# Predictions of a model fitted to DFT for known or invented materials (not first-principles results)

Within ML-DD-RSH-CAM, the V_O defect in ZnCa3O4 (space group P-43m, No. 215) (remark: further charges may be stable) is found to have an acceptor ionization energy (0/1-) of 6.03 eV.